Estimated by a model fitted to DFT

ML-r²SCAN+rVV10 predicts that I4/mmm SrGa4(112) on Pnnm PtO2(110) (remark: this method failed a lab check: work of separation) has an interface separation energy of 3.3 J/m^2. ML-r²SCAN+rVV10 gives P6_3/mmc BaNiO3(10-10) covered by Imma BaAg2(011) (remark: this method failed a lab check: work of separation) an interface separation energy of 1.81 J/m^2. ML-r²SCAN+rVV10 gives orthorhombic TaNi$_3$(010) on top of cubic Li$_3$Sb(110) (remark: this method failed a lab check: work of separation) an interface separation energy of 2.39 J/m^2. ML-r²SCAN+rVV10 gives C15 LuIr$_2$(110) on top of tetragonal ZrS(001) an interface separation energy of 2.56 J/m^2. ML-r²SCAN+rVV10 predicts that orthorhombic Pd$_7$Se$_4$(110) on top of hexagonal Mg(0001) has an interface separation energy of 2.54 J/m^2. ML-r²SCAN+rVV10 predicts that cubic NbC(100) on top of orthorhombic SrSn(111) has an interface separation energy of 1.04 J/m^2. ML-r²SCAN+rVV10 gives cubic Ge(100) on top of cubic ZnSe(100) an interface separation energy of 1.24 J/m^2. ML-r²SCAN+rVV10 predicts that vacancy-ordered double perovskite Cs$_2$ZrCl$_6$(100) on top of antiperovskite Na$_3$OCl(100) has an interface separation energy of 0.22 J/m^2.